# A fitted model's guesses

Q: What does ML-HSE06 + SOC give for the AlAs/GaAs0.3125P0.6875 interface on a (001) AlP substrate (remark: this method failed a lab check)?
A: The barrier height for electrons going from the first layer to the second layer is 0.51 eV.

Task: estimate the ML-HSE06 + SOC result for the In0.8125Al0.1875As0.625Sb0.375/In0.5Al0.1875Ga0.3125As0.8125Sb0.1875 interface on a (001) AlAs0.625Sb0.375 substrate (remark: this method failed a lab check).
Answer: barrier height for electrons going from the first layer to the second layer -0.04 eV

Q: What does ML-HSE06 + SOC give for the In0.4375Al0.375Ga0.1875P/Zn0.5Cd0.5S interface on a (001) In0.6875Al0.3125P substrate (remark: this method failed a lab check)?
A: The barrier height for electrons going from the first layer to the second layer is -0.38 eV.

Task: estimate the ML-HSE06 + SOC result for Hg0.125Mg0.875Te/Cd0.5625Mg0.4375Te on CdTe(001) (remark: this method failed a lab check).
Answer: barrier height for electrons going from the first layer to the second layer -0.20 eV

Task: estimate the ML-HSE06 + SOC result for the AlAs0.6875P0.3125/Hg0.375Zn0.125Mg0.5S interface on a (001) GaAs substrate (remark: this method failed a lab check).
Answer: barrier height for electrons going from the first layer to the second layer -0.59 eV

Task: estimate the ML-HSE06 + SOC result for the Al0.25Ga0.75N/In0.1875Al0.8125N interface on a (0001) GaN substrate (remark: this method failed a lab check).
Answer: barrier height for electrons going from the first layer to the second layer 0.03 eV

Q: What does ML-HSE06 + SOC give for the Zn0.6875Cd0.3125Se/Zn0.8125Cd0.1875Se0.875Te0.125 interface on a (001) GaAs0.75P0.25 substrate (remark: this method failed a lab check)?
A: The barrier height for electrons going from the first layer to the second layer is 0.17 eV.

Task: estimate the ML-HSE06 + SOC result for the InAs0.75Sb0.25/In0.875Al0.125As interface on a (110) InP substrate (remark: this method failed a lab check).
Answer: barrier height for electrons going from the first layer to the second layer 0.08 eV

Q: What does ML-HSE06 + SOC give for the In0.6875Ga0.3125As/AlAs0.1875Sb0.8125 interface on a (110) GaSb substrate (remark: this method failed a lab check)?
A: The barrier height for electrons going from the first layer to the second layer is 1.47 eV.

Q: What does ML-HSE06 + SOC give for the In0.25Ga0.75As/InP interface on a (001) GaP substrate (remark: this method failed a lab check)?
A: The barrier height for electrons going from the first layer to the second layer is -0.14 eV.

Task: estimate the ML-HSE06 + SOC result for the InAs/AlN interface on a (10−10) In0.125Al0.875N substrate (remark: this method failed a lab check).
Answer: barrier height for electrons going from the first layer to the second layer 1.67 eV

Q: What does ML-HSE06 + SOC give for the Hg0.3125Mg0.6875S0.5625Te0.4375/InAs0.875P0.125 interface on a (001) In0.375Al0.625As substrate (remark: this method failed a lab check)?
A: The barrier height for electrons going from the first layer to the second layer is -0.53 eV.

Q: What does ML-HSE06 + SOC give for the Al0.9375Ga0.0625As/Al0.5Ga0.5As interface on a (001) AlAs0.5P0.5 substrate (remark: this method failed a lab check)?
A: The barrier height for electrons going from the first layer to the second layer is 0.26 eV.

Task: estimate the ML-HSE06 + SOC result for the In0.375Ga0.625As0.875Sb0.125/In0.875Ga0.125As0.625P0.375 interface on a (001) GaSb substrate (remark: this method failed a lab check).
Answer: barrier height for electrons going from the first layer to the second layer 0.09 eV

Q: What does ML-HSE06 + SOC give for the In0.5Ga0.5As0.9375Sb0.0625/CdS0.1875Se0.8125 interface on a (110) CdS0.1875Se0.8125 substrate (remark: this method failed a lab check)?
A: The barrier height for electrons going from the first layer to the second layer is 0.29 eV.

Task: estimate the ML-HSE06 + SOC result for InAs0.375P0.625/Al0.5Ga0.5As0.5625Sb0.4375 on GaAs(001) (remark: this method failed a lab check).
Answer: barrier height for electrons going from the first layer to the second layer 0.64 eV